B9H10ClFO2S in P-1 by ML-r²SCAN+rVV10 → ΔE to next CB 0.1 eV
Rh<sub>3</sub>AlLi<sub>4</sub>O<sub>8</sub> in R-3m by ML-DFT (r2SCAN) → ΔE to next CB 0.2 eV
DyAgO<sub>2</sub> in Pmna by ML-DFT (r2SCAN) → ΔE to next CB 0.7 eV
Ta<sub>3</sub>Ba<sub>2</sub>KO<sub>10</sub> in P4/mmm by ML-DFT (r2SCAN) → ΔE to next CB 0.3 eV
MgNa<sub>2</sub>H<sub>4</sub> in I4/mmm by ML-DFT (r2SCAN) → ΔE to next CB 1.1 eV
Ge<sub>7</sub>H<sub>7</sub>N<sub>3</sub>O<sub>6</sub> in P-1 by ML-r²SCAN+rVV10 → ΔE to next CB 0.7 eV
As<sub>2</sub>Ge in C2/m by ML-r²SCAN+rVV10 → ΔE to next CB 0.4 eV
Ag<sub>4</sub>Na<sub>2</sub>Se<sub>3</sub> in C2/m by ML-DFT (r2SCAN) → ΔE to next CB 1.5 eV
ScSbS<sub>3</sub> in Pnma by ML-DFT (r2SCAN) → ΔE to next CB 0.0 eV
Ti<sub>3</sub>Rb<sub>4</sub>K<sub>6</sub>Cs<sub>2</sub>Se<sub>8</sub>S<sub>4</sub> in C2 by ML-r²SCAN+rVV10 → ΔE to next CB 0.1 eV
Rb2TiBr6 in Fm-3m by ML-r²SCAN+rVV10 → ΔE to next CB 0.0 eV
NbKTeO<sub>6</sub> in P-31c by ML-DFT (r2SCAN) → ΔE to next CB 0.0 eV